Estimates, from a fitted model

# ML-estimated incompressibility [GPa]; ML-estimated atomic volume [Å³]
rhombohedral KSmSe<sub>2</sub> [R-3m], 37.8 29.9
TeCo2S4 [P21/m], 80 17.13
BAlO2, 149 10.42
Be2RhV, 187 10.70
Sr5Nb4S15, 56 22.6
Ni<sub>6</sub>As<sub>4</sub>C<sub>3</sub>O<sub>18</sub>, 85 11.24
SrH<sub>2</sub>F<sub>4</sub>, 40.4 11.33
LaDy<sub>3</sub>Br<sub>4</sub>O<sub>4</sub>, 52 20.0
Ga<sub>4</sub>Si<sub>4</sub>Ge<sub>4</sub>C<sub>3</sub>, 98 16.30
cubic Al<sub>1.96</sub>Ga<sub>0.04</sub>CuO<sub>4</sub> [Fd-3m], 201 9.36
Tb2FeAg6, 86 19.16
ZrFe<sub>4</sub>P<sub>2</sub>, 144 12.65
GdIO, 38.1 24.6
Hf<sub>3</sub>Al<sub>2</sub>CoGe<sub>5</sub>, 132 16.61
Sr2PbS3Cl2, 36.5 25.9
Ta<sub>2</sub>Ga<sub>2</sub>C, 183 14.48
Ca<sub>5</sub>Mn<sub>4</sub>Al<sub>2</sub>Sb<sub>4</sub>P<sub>4</sub>, 48.2 23.5
YRu<sub>2</sub>, 174 17.71
AgFeAs, 94 15.91
SiEu<sub>2</sub>I<sub>6</sub>O<sub>20</sub>, 48.2 14.88
SbMo<sub>3</sub>S<sub>8</sub>, 49.5 19.40
triclinic Fe<sub>4</sub>P<sub>5</sub>O<sub>13</sub> [P-1], 71 12.09
Al<sub>3</sub>Sc<sub>0.6</sub>Ti<sub>0.4</sub>, 92 16.83
cubic Ho<sub>2</sub>Ir<sub>2</sub>S<sub>7</sub> [Fd-3m], 113 18.62